formula & space group & case & method & remark & result \\
\hline
Ge$_{53}$Se$_{47}$ glass & - & - & ML-r2SCAN+D3 & a learned potential made the glass & energy of formation per atom -0.09 eV atom⁻¹ \\
Ge$_{12}$Si$_{14}$Te$_{74}$ glass & - & - & ML-r2SCAN+rVV10 & a learned potential made the glass & E 18.3 GPa \\
BeCu on ZnO(000-1) & - & - & ML-r2SCAN meta-GGA & - & interfacial energy γ -2.57 J/m^2 \\
Sr3GaRhO6 & R-3c & neutral Ga vacancy, Ga-rich & ML-r2SCAN+U & - & defect formation enthalpy ΔH$_{f}$ 5.24 eV \\
MoSc on amorphous HfO2 & - & - & ML-r2SCAN meta-GGA & a learned potential made the glass; this method failed a lab check & metal gate effective work function 3.36 eV \\
NbH$_{2}$ in contact with Si (110) & - & - & ML-r2SCAN meta-GGA & - & interfacial energy γ 0.92 J/m^2 \\
(010)-oriented orthorhombic MnGaSi surface & Fdd2 & - & ML-r2SCAN meta-GGA & - & ionisation energy 4.69 eV \\
amorphous Si–Sr–O–N (31.5 at.% Si, 6.5 at.% Sr, 47.1 at.% O and 14.9 at.% N) & - & - & ML-r2SCAN meta-GGA & a learned potential made the glass & energy of formation per atom -2.48 eV atom⁻¹ \\
monolayer BiOBr on Hf(0001) & - & - & ML-r2SCAN+rVV10 & - & unrelaxed separation energy per unit area 1.02 J/m^2 \\
hexagonal Sr$_{16}$Y$_{4}$ErBi$_{2}$P & P6/mmm & - & ML-r2SCAN meta-GGA & - & plasma frequency ω$_{p}$ 1.29 eV \\
hexagonal S$_{2}$O & P6$_{3}$mc & O-site F (F$_{\mathrm{O}}$) & ML-r2SCAN+rVV10 with HSE06 band edges & further charges may be stable & E(1+/0) - E$_{VBM}$ 0.86 eV \\
monoclinic Pt$_{3}$Si (110)/sulvanite-type Cu$_{3}$VSe$_{4}$ (100) & - & - & ML-r2SCAN+rVV10 & this method failed a lab check & separation work 1.17 J/m^2 \\
orthorhombic RbBr$_{2}$ & Pnna & - & ML-r2SCAN meta-GGA & - & electron band mass 4.4 mₑ \\
La4Hf6O19 & I23 & - & ML-r2SCAN meta-GGA & - & predicted bandgap energy 1.53 eV \\
MgMnFe2Te4 & R3m & - & ML-r2SCAN+U+rVV10 & without LO-TO splitting & highest optical phonon frequency at Γ 265 1/cm \\
Ni14TlFeO16 & #123 & - & ML-r2SCAN+U & - & electron band mass 2.24 mₑ \\
(100)-oriented cubic NaReO$_{3}$ surface & Pm-3m & - & ML-r2SCAN meta-GGA & - & work function Φ 3.50 eV \\
(110)-oriented cubic Na$_{4}$Mg$_{12}$H$_{2}$Pd$_{2}$O$_{17}$ surface & Fm-3m & - & ML-r2SCAN meta-GGA & - & ionisation energy 4.08 eV \\
Fe$_{66}$Co$_{19}$Au$_{15}$ glass & - & - & ML-r2SCAN meta-GGA & a learned potential made the glass & volumetric mass density 9.67 g/cc \\
tetragonal SrCuNbS$_{4}$ & I-4 & - & ML-r2SCAN and r2SCAN+rVV10 & - & ε$_{∞}$ 5.95 \\
Cu3O4 & Pnma & - & ML-r2SCAN meta-GGA & - & predicted bandgap energy 0.00 eV \\
amorphous Co53Na16B20W11 & - & - & ML-r2SCAN meta-GGA & a learned potential made the glass & ΔE$_{form}$ 0.22 eV atom⁻¹ \\
triclinic C$_{14}$H$_{11}$F$_{3}$O$_{5}$ & P-1 & - & ML-r2SCAN+rVV10 & - & electron band mass 8.3 mₑ \\
cubic GeB$_{2}$O$_{4}$ & Fd-3m & - & ML-HSE06, on the structure from r2SCAN & - & ε$_{∞}$ 3.69 \\
rhombohedral Cs$_{2}$KPu$_{3}$O$_{12}$ & R-3m & - & ML-r2SCAN+U & - & hole mass 6.5 mₑ \\
Os-doped Mo at 750 K & - & - & ML-r2SCAN meta-GGA & - & GB segregation free energy -0.87 eV \\
tetragonal LiCa$_{2}$CuP$_{2}$ & I-42d & - & ML-r2SCAN meta-GGA & - & hole mass 0.49 mₑ \\
InTaO$_{4}$ (010)/Bi (0001) interface & - & - & ML-r2SCAN+rVV10 with HSE06 band edges & - & Schottky barrier height for electrons 2.14 eV \\
tetragonal TeSb$_{2}$O$_{6}$ & I-4 & - & ML-HSE06 hybrid DFT & - & predicted bandgap energy 3.46 eV \\
HfFeCoSb & F-43m & - & ML-r2SCAN meta-GGA & - & predicted bandgap energy 0.00 eV \\
Sb4Bi3 & I-43d & (111) surface & ML-r2SCAN meta-GGA & - & surface energy 0.27 J/m^2 \\
tetragonal CaLa$_{2}$Cu$_{2}$O$_{6}$ & I4/mmm & - & ML-r2SCAN meta-GGA & - & hole mass 0.57 mₑ \\